Neural-network predictions for possibly hypothetical materials (not calculations).

GeO (Pca21), Pd on Ge's site | ML-hybrid DFT (HSE06) (remark: further charges may be stable) | transition level above valence band (0/-1): 1.08 eV